Surrogate-model predictions

formula  theory  remark  result
Ti(10-10) on Rb2PtS2(001)  ML-r2SCAN+rVV10  this method failed a lab check: work of separation  ideal work of separation (W_sep) 0.56 J/m²
LaRh(010) on CsPbF3(110)  ML-r2SCAN+rVV10  this method failed a lab check: work of separation  ideal work of separation (W_sep) 1.09 J/m²
P4/mbm Hf3Si2(100) on Pm-3m FeNi3(100)  ML-r2SCAN+rVV10  -  ideal work of separation (W_sep) 4.4 J/m²
TiH2(101) on SrCaSn(100)  ML-r2SCAN+rVV10  this method failed a lab check: work of separation  ideal work of separation (W_sep) 0.85 J/m²
Fm-3m ZrN(100) on P63/mcm Nb5N6(10-10)  ML-r2SCAN+rVV10  -  ideal work of separation (W_sep) 2.66 J/m²
Au(111) on a TiAl-terminated Ti3AlC(111) substrate  ML-r2SCAN+rVV10  this method has passed no lab check, and failed one on pairs that react  separation work 3.47 J/m²
FePt(001) on Ru2Si(001)  ML-r2SCAN+rVV10  -  ideal work of separation (W_sep) 4.41 J/m²
Ta3AlC2(0001) on SrMg2Bi2(0001)  ML-r2SCAN+rVV10  this method failed a lab check: work of separation  ideal work of separation (W_sep) 2.05 J/m²
Fdd2 Sr3As4(110) on Fm-3m SrS(100)  ML-r2SCAN+rVV10  -  ideal work of separation (W_sep) 0.57 J/m²
Ta4AlC3(0001) on Sr(10-11)  ML-r2SCAN+rVV10  -  ideal work of separation (W_sep) 2.01 J/m²
LaBi(100) on HfIr3(111)  ML-r2SCAN+rVV10  -  ideal work of separation (W_sep) 2.56 J/m²
RbSmS2(10-14) on KTbS2(10-14)  ML-r2SCAN+rVV10  -  ideal work of separation (W_sep) 0.95 J/m²
Fe2O3(10-11) on ThS2(011)  ML-r2SCAN+rVV10  -  ideal work of separation (W_sep) 1.37 J/m²
Im-3m V(110) on I4/mcm W5Si3(101)  ML-r2SCAN+rVV10  -  ideal work of separation (W_sep) 5.12 J/m²
NbAs(101) on VH2(111)  ML-r2SCAN+rVV10  -  ideal work of separation (W_sep) 2.12 J/m²
Ba2ZnN2(110) on MgH2(110)  ML-r2SCAN+rVV10  -  ideal work of separation (W_sep) 0.84 J/m²
Pd(111) on N-ended Ta2N(−12−11) (ε-Fe2N structure)  ML-r2SCAN+rVV10  this method has passed no lab check, and failed one on pairs that react  separation work 3.92 J/m²
Pd2B(110) on V3Sb(110)  ML-r2SCAN+rVV10  -  ideal work of separation (W_sep) 4.14 J/m²
Cu(111) on a LiGaO2(010) substrate  ML-r2SCAN+rVV10  this method failed a lab check: a work of adhesion's change between two substrates  separation work 1.29 J/m²
FeAl6(001) on LuMg(110)  ML-r2SCAN+rVV10  -  ideal work of separation (W_sep) 2.52 J/m²
Al3Sc(111) on a TiO2-terminated BaTiO3(001) substrate  ML-r2SCAN+rVV10  this method failed a lab check: a work of adhesion's change between two substrates  separation work 1.81 J/m²
ScAl3(111) on As2Te3(100)  ML-r2SCAN+rVV10  this method failed a lab check: work of separation  ideal work of separation (W_sep) 1.06 J/m²
Cu(001) on a Mg-terminated MgB2(0001) substrate  ML-r2SCAN+rVV10  this method has passed no lab check, and failed one on pairs that react  separation work 2.87 J/m²
MgAu(110) on Mo2B(001)  ML-r2SCAN+rVV10  -  ideal work of separation (W_sep) 3.03 J/m²